# Approximate values from a learned model for materials that may not exist

[ML-r2SCAN+rVV10] a-As₃₈S₃₈Sb₂₄ (remark: a learned potential made the glass): mass density = 4.26 g cm⁻³
[ML-r2SCAN+rVV10] a-Si₀.₄₄Ti₀.₃₇P₀.₁₉O₂.₀₉₅ (remark: a learned potential made the glass): mass density = 2.70 g cm⁻³
[ML-r2SCAN+rVV10] amorphous Ta75Hf15Ti10 oxide (remark: a learned potential made the glass): mass density = 7.51 g cm⁻³
[ML-r2SCAN+rVV10] a-Sr₀.₅Bi₀.₃₃Mg₀.₁₇O₁.₁₆₅ (remark: a learned potential made the glass): mass density = 5.81 g cm⁻³
[ML-r2SCAN+rVV10] amorphous W27Ag24Ge7Te42 (remark: a learned potential made the glass): mass density = 8.95 g cm⁻³
[ML-r2SCAN+rVV10] a-Si₀.₆₆Y₀.₃₄OxNy (N/(N+O) = 0.31) (remark: a learned potential made the glass): mass density = 3.65 g cm⁻³
[ML-r2SCAN+rVV10] a-Si₀.₆₈P₀.₁₇Al₀.₁₅O₂.₀₁ (remark: a learned potential made the glass): mass density = 2.29 g cm⁻³
[ML-r2SCAN+rVV10] amorphous As24Sn23La11B42 (remark: a learned potential made the glass): mass density = 5.56 g cm⁻³
[ML-r2SCAN] amorphous Ni₄₃Ta₂₀W₃₇ alloy (remark: a learned potential made the glass): mass density = 15.30 g cm⁻³
[ML-r2SCAN+rVV10] a-Nb₂₈S₃₆Sb₃₆ (remark: a learned potential made the glass): mass density = 5.43 g cm⁻³
[ML-r2SCAN+rVV10] a-As₂₃Sb₂₅Te₅₂ (remark: a learned potential made the glass): mass density = 5.68 g cm⁻³
[ML-r2SCAN+rVV10] a-Hf₀.₅₉Y₀.₄₁O₁.₇₉₅ (remark: a learned potential made the glass): mass density = 7.78 g cm⁻³
[ML-r2SCAN+rVV10] amorphous Sn61Si25Ga14 oxide (remark: a learned potential made the glass): mass density = 5.28 g cm⁻³
[ML-r2SCAN] amorphous La₄₈Mg₅₂ alloy (remark: a learned potential made the glass): mass density = 4.30 g cm⁻³
[ML-r2SCAN+rVV10] a-Si₀.₇₃Al₀.₂₇OxNy (N/(N+O) = 0.71) (remark: a learned potential made the glass): mass density = 2.98 g cm⁻³
[ML-r2SCAN+rVV10] a-Si₀.₆₃Al₀.₃₂B₀.₀₅OxNy (N/(N+O) = 0.39) (remark: a learned potential made the glass): mass density = 2.79 g cm⁻³
[ML-r2SCAN+rVV10] a-Nb₀.₅₉In₀.₄₁O₂.₀₉ (remark: a learned potential made the glass): mass density = 5.38 g cm⁻³
[ML-r2SCAN+rVV10] a-As₂₂Sb₂₃Se₅₅ (remark: a learned potential made the glass): mass density = 4.91 g cm⁻³
[ML-r2SCAN] amorphous Al₁₅B₁₇Co₉Zr₅₉ alloy (remark: a learned potential made the glass): mass density = 6.00 g cm⁻³
[ML-r2SCAN+rVV10] amorphous Ge11Sb12B6Te71 (remark: a learned potential made the glass): mass density = 5.50 g cm⁻³
[ML-r2SCAN+rVV10] a-In₁₆P₄₄Te₄₀ (remark: a learned potential made the glass): mass density = 4.83 g cm⁻³
[ML-r2SCAN+rVV10] amorphous Te42Sn32S26 oxide (remark: a learned potential made the glass): mass density = 5.05 g cm⁻³
[ML-r2SCAN+rVV10] a-Se₉₇Zr₃ (remark: a learned potential made the glass): mass density = 4.22 g cm⁻³
[ML-r2SCAN+rVV10] a-Te₀.₈₆Al₀.₁₄O₁.₉₃ (remark: a learned potential made the glass): mass density = 5.31 g cm⁻³
[ML-r2SCAN+rVV10] amorphous As39Ge14Si22Te25 (remark: a learned potential made the glass): mass density = 4.61 g cm⁻³
[ML-r2SCAN+rVV10] a-Zr₀.₅₇B₀.₂₂Si₀.₂₁O₁.₈₉ (remark: a learned potential made the glass): mass density = 4.16 g cm⁻³
[ML-r2SCAN] amorphous La₁₀Mo₃₂Ni₅₈ alloy (remark: a learned potential made the glass): mass density = 8.95 g cm⁻³
[ML-r2SCAN] a-Co₈P₇₃Ta₁₉ (remark: a learned potential made the glass): mass density = 6.58 g cm⁻³
[ML-r2SCAN+rVV10] amorphous Ge35Se43Te22 (remark: a learned potential made the glass): mass density = 4.67 g cm⁻³
[ML-r2SCAN+rVV10] a-Si₀.₇₁La₀.₂₉OxNy (N/(N+O) = 0.34) (remark: a learned potential made the glass): mass density = 4.01 g cm⁻³
[ML-r2SCAN+rVV10] a-As₁₁Ge₁₃Te₇₆ (remark: a learned potential made the glass): mass density = 5.45 g cm⁻³
[ML-r2SCAN+rVV10] amorphous Ge₂₃Sb₇Ti₇₀ alloy (remark: a learned potential made the glass): mass density = 5.20 g cm⁻³